{"formula": "GaInTe₅", "sg": "I4̄", "xc": "ML-r²SCAN+rVV10", "ΔH_f [eV atom⁻¹]": -0.30}
{"formula": "Zr₆Zn₃Rb₂O₁₆", "sg": "P3̄m1", "xc": "ML-r²SCAN", "ΔH_f [eV atom⁻¹]": -2.99}